| Compound | Space group | Case | Functional | Workfunction [eV] |
|---|---|---|---|---|
| YbTi2SiGe2 | P2, #3 | (111) facet | ML-r2SCAN | 4.1 |
| Y3Zn4Ge4 | Immm, #71 | (100) facet | ML-r2SCAN | 4.1 |
| KGaGe | P63/mmc | (11-20) surface | ML-r2SCAN | 3.3 |
| Zr4O | I-42d | (001) surface | ML-r2SCAN | 3.5 |
| MoAs2 | C2/m, #12 | (10-1) facet | ML-r2SCAN | 5.0 |
| KPdTe | P4/nmm | (201) surface | ML-r²SCAN+rVV10 | 3.5 |
| ZrY2C3 | I4/mmm | (001) surface | ML-r2SCAN | 3.4 |
| MnNb3O8 | P-1 | (01-3) surface | ML-r2SCAN | 4.2 |